Surrogate-model predictions for materials that may not exist (not first-principles results).

| Compound | Space group | System | Theory | Remark | Result |
|---|---|---|---|---|---|
| TlOsO3 | P6_3/mmc, #194 | hydrogen interstitial | an ML model of the study of a defect (r²SCAN, against HSE06's band edges) | further charges may be stable | defect formation energy (DFE) with EF at the center of the band gap, under defect-favoring growth conditions 0.60 eV |
| MgZnB4C4(010) slab | Cm, #8 | - | ML-r²SCAN+rVV10 | - | VBM depth below vacuum 4.67 eV |
| Si0.45Zn0.23Mg0.18Sn0.14O1.59 glass | - | - | ML-r²SCAN+rVV10 | a learned potential made the glass | ρ 3.76 g/cm³ |
| Ga (010) contact to monolayer α-In2Se3 (tetrahedral In down) | - | - | ML-r²SCAN+rVV10 | - | unrelaxed separation energy per unit area 0.47 J/m2 |
| Sr2Ga3Bi(110) slab | Fmmm, #69 | - | ML-r2SCAN meta-GGA | - | work function φ 3.53 eV |
| K5ReO6 | C2/m, #12 | vacancy on the rhenium sublattice | ML-r²SCAN with HSE06 band edges | further charges may be stable | trap level Et − Ev (+1/0) 2.27 eV |
| Pr2Ir3In | P6_3/mmc, #194 | - | ML-r2SCAN meta-GGA | - | heat of formation -0.66 eV/atom |
| Mo2Se3S | P3m1, #156 | - | ML-r²SCAN and r²SCAN+rVV10 | - | ε_inf 12.8 |
| KAsF4 | P3, #143 | - | ML-r2SCAN meta-GGA | - | hole effective mass 8.7 m_e |
| Pd (001)/B-type pentoxide-structured Ta2O5 (100) interface | - | - | ML-r²SCAN+rVV10 with HSE06 band edges | - | electron barrier height 1.10 eV |
| N16H28Cl2Hf | P-1, #2 | - | ML-r²SCAN+rVV10 | - | predicted band-gap energy 4.43 eV |
| film of Pt3Ag on a-ZrO2 | - | - | ML-r2SCAN meta-GGA | a learned potential made the glass | unrelaxed interfacial separation energy per unit area 1.21 J/m2 |
| Sr3Ga2O6 | R-3c, #167 | - | ML-r²SCAN+U, with HSE06's ε∞ | - | static dielectric constant ε0 12.8 |
| Ca2N contact to monolayer HfSe2 | - | - | ML-r²SCAN+rVV10 with HSE06 band edges | this method failed a lab check | electron barrier height 0.07 eV |
| CaBeSe2(100) slab | Pmn2_1, #31 | from the bulk band edges | ML-HSE06 hybrid DFT | - | VBM depth below vacuum 5.36 eV |
| Ac3La2TaBe4O14 | P2 | - | ML-r2SCAN meta-GGA | - | static dielectric constant ε0 28.3 |
| Pd12Cu5Sn | Immm, #71 | - | ML-r2SCAN meta-GGA | - | shear modulus μ 50 GPa |
| Sr3Sn7Mo7Pt15Au | P2, #3 | - | ML-r2SCAN meta-GGA | - | predicted band-gap energy 0.00 eV |
| amorphous Zn45Sb28In27 oxide | - | - | ML-r²SCAN+rVV10 | a learned potential made the glass | energy of formation -1.66 eV/atom |
| Gd3CuGeS7 | P63 | (11-20) surface | ML-r2SCAN meta-GGA | - | specific surface energy 0.86 J/m2 |
| Ti2Ir3Al2 | R-3m, #166 | - | ML-r2SCAN meta-GGA | - | predicted band-gap energy 0.00 eV |
| Hf | Fm-3m | dilute W solute | ML-r2SCAN meta-GGA | - | dissolution energy from the elemental solute 1.20 eV |
| lanthanum hafnate | Fd-3m, #227 | - | ML-r2SCAN meta-GGA | - | ε_inf 4.32 |
| Se0.7Sb0.18Ga0.06As0.06 glass | - | - | ML-HSE06 hybrid DFT | a learned potential made the glass | predicted band gap excluding tail states 1.63 eV |
| Ti2CuN(10-11) slab | P6_3/mmc, #194 | - | ML-r2SCAN meta-GGA | - | specific surface energy 1.86 J/m2 |
| La0.64Ta0.36O1.86 glass | - | - | ML-r²SCAN+rVV10 | a learned potential made the glass | energy of formation -3.55 eV/atom |
| La15GaCo4Ge7Ru21 | Cmm2, #35 | - | ML-r2SCAN meta-GGA | - | compression modulus 116 GPa |
| Sc5Si3 on top of Si (100), with interfacial F | - | - | ML-r²SCAN with HSE06 band edges | this method failed a lab check | electron barrier height 0.16 eV |
| β-Al1.25In0.5Ga0.25O3/β-Al1.5Ga0.5O3 interface grown on β-Al0.75Ga1.25O3(001) | - | - | an ML model of a dielectric-dependent hybrid with spin–orbit coupling | this method failed a lab check | hole barrier from β-Al1.25In0.5Ga0.25O3 into β-Al1.5Ga0.5O3 0.32 eV |
| AgGa3Sb2Te2(001) slab | P-4m2, #115 | - | ML-r²SCAN+rVV10 | - | VBM depth below vacuum 5.05 eV |
| rhombohedral Ge4As2Te7 (0001) on a hexagonal BaAl2O4 (0001) substrate | - | - | ML-r²SCAN+rVV10 with HSE06 band edges | - | hole barrier from Ge4As2Te7 into BaAl2O4 2.21 eV |
| barium metavanadate | C222_1, #20 | oxygen vacancy migration, ion charge: -2, path: the easiest | ML-r²SCAN on a learned potential's paths | - | migration barrier 0.54 eV |